orthorhombic calcium magnesium hydride (CaMgH4) (Cmc21), calculated at 300 K by ML-r2SCAN => C_v-weighted anharmonic phonon linewidth as % of frequency 4.49
orthorhombic potassium aluminum phosphide (K3AlP2) (Ibam), calculated at 300 K by ML-r2SCAN => C_v-weighted anharmonic phonon linewidth as % of frequency 3.07
tetragonal O10SiTc3Zn2 (P4mm), calculated at 300 K by ML-r2SCAN => C_v-weighted anharmonic phonon linewidth as % of frequency 1.89
trigonal barium calcium silver phosphide (BaCaAg2P2) (P-3m1), calculated at 300 K by ML-r2SCAN => C_v-weighted anharmonic phonon linewidth as % of frequency 2.51
trigonal AuCl7Cs2LiSe (P-31m), calculated at 300 K by ML-r2SCAN+rVV10 => C_v-weighted anharmonic phonon linewidth as % of frequency 7.56
monoclinic barium lithium arsenide (BaLiAs4) (Pm), calculated at 300 K by ML-r2SCAN+rVV10 => C_v-weighted anharmonic phonon linewidth as % of frequency 3.04
rhombohedral As2Ca3Se2Zn2 (R-3m), calculated at 300 K by ML-r2SCAN => C_v-weighted anharmonic phonon linewidth as % of frequency 1.68
triclinic As2FeO8Zn2 (P-1), calculated at 300 K by ML-r2SCAN+U => C_v-weighted anharmonic phonon linewidth as % of frequency 4.16